Neural-network predictions for materials that may not exist.

| crystal | space group | case | method | ionisation energy [eV] |
|---|---|---|---|---|
| Sr3Ir(CN)3(0001) surface | P6_3/m | from the bulk band edges | ML-r2SCAN | 2.77 |
| SrAlB5C5(1 1 0) surface | P4_1 | from the bulk band edges | ML-r2SCAN | 3.84 |